Cd(SO4)2 [P-1]; ML-r²SCAN+U+rVV10 shifted to the HSE06 gap; ideal solar cell efficiency for a 0.5 μm thick absorber with direct absorption only 0.1 %
HfPb$_3$Cl$_8$ [R$\bar{3}$m, No. 166]; ML-r²SCAN+U+rVV10 shifted to the HSE06 gap; ideal solar cell efficiency for a 0.5 μm thick absorber with direct absorption only 9.4 %
KTh$_2$(PO$_4$)$_3$ (potassium thorium phosphate) [C2/c, No. 15]; ML-r²SCAN shifted to the HSE06 gap; ideal solar cell efficiency for a 0.5 μm thick absorber with direct absorption only 0.0 %
ZnPrPO [R$\bar{3}$m, No. 166]; ML-r²SCAN shifted to the HSE06 gap; ideal solar cell efficiency for a 0.5 μm thick absorber with direct absorption only 8.9 %